Machine-learning estimates, not calculations

According to ML-estimated r2SCAN+rVV10, RuO2 (110) on Cs2P3 (111) (remark: this method failed a lab check: work of separation) has a work per unit area to separate the interface into two free surfaces of 0.85 J m-2.

At the ML-estimated r2SCAN+rVV10 level, RbYS2 (10-14) on BaTe3 (101) shows a work per unit area to separate the interface into two free surfaces of 0.52 J m-2.

At the ML-estimated r2SCAN+rVV10 level, ScPt (110) on MgWO4 (010) (remark: this method failed a lab check: work of separation) shows a work per unit area to separate the interface into two free surfaces of 1.15 J m-2.

According to ML-estimated r2SCAN+rVV10, SrHg (110) on cubic CdS (110) (remark: this method failed a lab check: work of separation) has a work per unit area to separate the interface into two free surfaces of 1.48 J m-2.

According to ML-estimated r2SCAN+rVV10, AuSn4 (001) on TaN (10-10) [P-6m2] has a work per unit area to separate the interface into two free surfaces of 0.86 J m-2.

At the ML-estimated r2SCAN+rVV10 level, Sr(111) on B-ended TaB2(0001) (aluminium diboride structure) (remark: this method has passed no lab check, and failed one on pairs that react) shows a reversible work per unit area to separate the interface into two free surfaces of 2.64 J m-2.

At the ML-estimated r2SCAN+rVV10 level, Cmcm YSi(001) on P63/mmc Hf(0001) shows a work per unit area to separate the interface into two free surfaces of 2.81 J m-2.

At the ML-estimated r2SCAN+rVV10 level, NbTe2 (20-1) on KHoS2 (10-14) (remark: this method failed a lab check: work of separation) shows a work per unit area to separate the interface into two free surfaces of 0.34 J m-2.

At the ML-estimated r2SCAN+rVV10 level, Ce(001) on Ta-ended TaN(10−11) (tungsten carbide structure) (remark: this method has passed no lab check, and failed one on pairs that react) shows a reversible work per unit area to separate the interface into two free surfaces of 3.16 J m-2.

According to ML-estimated r2SCAN+rVV10, Cu (111) on BaS (100) (remark: this method failed a lab check: work of separation) has a work per unit area to separate the interface into two free surfaces of 0.83 J m-2.

According to ML-estimated r2SCAN+rVV10, ScRh3 (100) on PbF4 (001) (remark: this method failed a lab check: work of separation) has a work per unit area to separate the interface into two free surfaces of 6.38 J m-2.

At the ML-estimated r2SCAN+rVV10 level, ScS (100) on CrB (111) shows a work per unit area to separate the interface into two free surfaces of 2 J m-2.

According to ML-estimated r2SCAN+rVV10, Pm-3m MgAu(100) on Fm-3m BaSe(100) (remark: this method failed a lab check: work of separation) has a work per unit area to separate the interface into two free surfaces of 0.78 J m-2.

At the ML-estimated r2SCAN+rVV10 level, CuS (0001) on Na3As (10-10) (remark: this method failed a lab check: work of separation) shows a work per unit area to separate the interface into two free surfaces of 0.86 J m-2.

According to ML-estimated r2SCAN+rVV10, CaAgP (10-10) on SnS2 (0001) has a work per unit area to separate the interface into two free surfaces of 0.75 J m-2.

At the ML-estimated r2SCAN+rVV10 level, GaP (110) on Cu2SnS3 (010) shows a work per unit area to separate the interface into two free surfaces of 1.73 J m-2.

At the ML-estimated r2SCAN+rVV10 level, V3Sb (100) on Ca3SnO (100) (remark: this method failed a lab check: work of separation) shows a work per unit area to separate the interface into two free surfaces of 1.6 J m-2.

At the ML-estimated r2SCAN+rVV10 level, P-62m TaN(11-20) on P4/mmm BaNb4O6(001) shows a work per unit area to separate the interface into two free surfaces of 2.02 J m-2.

At the ML-estimated r2SCAN+rVV10 level, MgF2 (110) on InGaSb2 (100) [zincblende (110)] shows a work per unit area to separate the interface into two free surfaces of 0.55 J m-2.

According to ML-estimated r2SCAN+rVV10, the matlockite-type LaOCl (001)/Zn (0001) interface (remark: this method failed a lab check: a work of adhesion's change between two substrates) has a reversible work per unit area to separate the interface into two free surfaces of 0.34 J m-2.

According to ML-estimated r2SCAN+rVV10, MoSi2 (110) on BeO (10-10) (remark: this method failed a lab check: work of separation) has a work per unit area to separate the interface into two free surfaces of 1.35 J m-2.

According to ML-estimated r2SCAN+rVV10, MgCu2 (111) on La2O2S (0001) (remark: this method failed a lab check: work of separation) has a work per unit area to separate the interface into two free surfaces of 1.06 J m-2.

At the ML-estimated r2SCAN+rVV10 level, tetragonal MoO2 (100) on NbTe2 (20-1) shows a work per unit area to separate the interface into two free surfaces of 0.3 J m-2.

According to ML-estimated r2SCAN+rVV10, Mo (110) on TiSi (210) has a work per unit area to separate the interface into two free surfaces of 4.06 J m-2.